{"compound": "Cs3MgCoSb2F13", "space_group": "P3m1", "method": "ML-r2SCAN+U+rVV10", "band gap pressure coefficient [meV/GPa]": -22}
{"compound": "LaCa2Zn3", "space_group": "P4/mmm", "method": "ML-r2SCAN meta-GGA", "width of the hyperbolic frequency range [eV]": 0.00}
{"compound": "Zn8Ga2Al", "space_group": "Immm", "method": "ML-r2SCAN meta-GGA", "C13 [GPa]": 61}
{"compound": "TeBi2TaO8", "space_group": "Cmmm", "method": "ML-r2SCAN meta-GGA", "rms band velocity at the Fermi level [×10⁵ m/s]": 4.8}
{"compound": "CaNi3", "space_group": "P6_3/mmc", "method": "ML-r2SCAN meta-GGA", "absorptive part of the interband relative permittivity at 3 eV": 10}
{"compound": "CuTe2Cl", "space_group": "P21/c", "method": "ML-r2SCAN+rVV10", "C13 [GPa]": 15}
{"compound": "YMnTeO6", "space_group": "C2/c", "method": "ML-r2SCAN+U", "longitudinal sound velocity vL [km/s]": 6.6}
{"compound": "Lu2MgGa4Te4S6", "space_group": "P-3m1", "method": "ML-HSE06+D3", "cell volume per atom [Å³/atom]": 25}
{"compound": "NiFeP glass (atomic ratio Ni:Fe:P = 74:18:8)", "method": "ML-r2SCAN meta-GGA", "remark": "a learned potential made the glass", "average bond length d_avg [Å]": 2.49}
{"compound": "Ni3InClO6", "space_group": "R3m", "system": "(01-18) face", "method": "ML-r2SCAN meta-GGA", "mean tensile surface stress (τ11 + τ22)/2 [N/m]": 0.9}
{"compound": "Ca8Ge3Sb3", "space_group": "C2", "method": "ML-r2SCAN+rVV10", "minimum plasma frequency [eV]": 0.8}
{"compound": "CaLa2Sn9", "space_group": "P4/mmm", "method": "ML-r2SCAN meta-GGA", "cell volume per atom [Å³/atom]": 27}
{"compound": "K11ScZr4Nb4Te8O48", "space_group": "P1", "method": "ML-r2SCANh", "net magnetic moment μ [μB per atom]": 0.00}
{"compound": "Mn2V2Ag5Pd2", "space_group": "P2/m", "method": "ML-r2SCAN meta-GGA", "Poisson's coefficient ν": 0.34}
{"compound": "La6Ir7", "space_group": "R-3m", "method": "ML-r2SCAN meta-GGA", "C33 [GPa]": 193}
{"compound": "La5Hf9Cl4O4", "space_group": "C2/m", "method": "ML-r2SCAN meta-GGA", "absorptance averaged over the solar spectrum in the opaque limit [%]": 53}